Every entry in this file is a machine-learned estimate of what the listed functional would return, not a calculated or measured result. Some random noise has been added.

ML-r2SCAN | S at a site normally held by Si at the boundary between Si(110) and a film of NiP3 (remark: an idealized interface) | segregation energy per dopant atom | -1.8 eV
For the segregation energy (dopant energy at the best interface site minus that inside the semiconductor) for a substitutional Bi atom at an interface site in the TiAl2/Si(001) stack (remark: an idealized interface), the ML-r2SCAN value is 0.2 eV.
Property: best-site segregation energy; system: B on a host lattice site in the interfacial region of TiAl3/Ge(001) (remark: an idealized interface); ML-r2SCAN value: -1.0 eV.
Question: For one Ta atom in an interstitial position at the buried interface of NiGe-covered Si(111) (remark: an idealized interface), what is the interfacial dopant segregation energy in ML-r2SCAN? Answer: -2.6 eV.
Note that the ML-r2SCAN segregation energy (energy change on moving the dopant from inside the semiconductor to its most stable interface site) for the N_Ge substitutional defect sitting between the La film and the Ge(111) surface (remark: an idealized interface) is -3.44 eV.
